# Neural-network predictions for real and hypothetical materials (not first-principles results)

When a two-layer MnGeTe3 slab is calculated with ML-r2SCAN+rVV10 (remark: this method failed a lab check), the work of separation is 0.33 J/m².

We ran ML-HSE06 + spin-orbit coupling on the junction between In0.3125Ga0.6875As0.125Sb0.875 and Ga0.5625In0.4375P (substrate: InP(001)) (remark: this method failed a lab check) and found that its hole barrier from the first layer into the second is 1.1 eV.

We ran ML-r2SCAN meta-GGA on Rb2CdZn2S4 in I-42m and found that its hole mass is 1.3 m_e.

When Ag2PdGaF6 in P-1 is calculated with ML-r2SCAN meta-GGA, the estimated band gap is 1.0 eV.

We ran ML-r2SCAN+rVV10 on the CuZn(110)–Ta-terminated ε-Fe2N-structured Ta2N(10−11) interface (remark: this method failed a lab check) and found that its work of separation is 3.9 J/m².

We ran ML-r2SCAN meta-GGA on GaAu4In2 in I4/mmm and found that its bulk modulus is 93 GPa.

When NbPd2Pt in Pmn2_1 is calculated with ML-r2SCAN meta-GGA, the shear modulus is 83 GPa.

When CaDyTe2 in P4/mmm is calculated with ML-r2SCAN meta-GGA, the shear modulus is 31 GPa.

We ran ML-r2SCAN+rVV10 with HSE06 band edges on R-3c AlF3(01-12) on P-42m AgIn5Se8(001) and found that its valence offset (film less substrate) is -7.0 eV.

When a (1 1 0)-oriented surface of Sr3Si2P4 in P422 is calculated with ML-r2SCAN meta-GGA, the ionization energy is 3.8 eV.

When the junction between β-Al1.5In0.25Ga0.25O3 and β-Al0.25In0.25Ga1.5O3 (substrate: β-Al0.25Ga1.75O3(010)) is calculated with an ML model of a dielectric-dependent hybrid + spin-orbit coupling (remark: this method failed a lab check), the electron barrier from the first layer into the second is -1.0 eV.

When YIrAl in I-43m is calculated with ML-r2SCAN meta-GGA, the phonon-limited resistivity at 300 K is 107 μΩ cm.

When the junction between In0.3125Al0.6875As0.3125P0.6875 and AlSb0.3125As0.6875 (substrate: In0.125Ga0.875As(001)) is calculated with ML-HSE06 + spin-orbit coupling (remark: this method failed a lab check), the hole barrier from the first layer into the second is -0.6 eV.

When the Nb(110)–tungsten carbide-structured MoC(10−11) interface is calculated with ML-r2SCAN+rVV10 (remark: this method failed a lab check), the work of separation is 4.5 J/m².

When TiO2(110) [P4_2/mnm] grown on cubic SnTe(100) is calculated with ML-r2SCAN+rVV10 with HSE06 band edges, the valence offset (film less substrate) is -3.3 eV.

When GaTi4Ge3Te4 in P213 is calculated with ML-r2SCAN meta-GGA, the bulk modulus is 86 GPa.